Surrogate-model predictions

Q: What does ML-predicted HSE06 give for interstitially diffusing Ta with charge +2 in bulk 2H-WS2?
A: The migration energy is 1.5 eV.

Task: estimate the ML-estimated HSE06 result for vacancy-assisted S on O sites (with V_O) in charge state 0 in LiTaO3 (rhombohedral).
Answer: long-range migration barrier 3.94 eV

Q: What does surrogate HSE06 give for migration of interstitial Cr in HfO2 [P21/c] (monoclinic, charge +2)?
A: The migration barrier is 3.06 eV.

Task: estimate the ML-predicted r2SCAN result for vanadium hopping between interstitial positions in monoclinic ZrO2 [P21/c, no. 14] (q=+3).
Answer: migration barrier 2.33 eV